Values estimated by a neural network for possibly hypothetical materials (not calculations).

ML-r2SCAN run on Ge1 Pd7 in Fm-3m, no. 225 finished: interband ε2 at 1 eV = 58
ML-r2SCAN run on Ca2 Ir1 Pt3 in Fmmm, no. 69 finished: interband ε2 at 1.5 eV = 28.6
ML-r2SCAN run on Co1 Mn2 Si3 in P3, no. 143 finished: interband ε2 at 0.5 eV = 37.7
ML-r2SCAN run on Cd1 Cu2 O4 in I4_1/a, no. 88 finished: polaron binding energy for electrons = 33 meV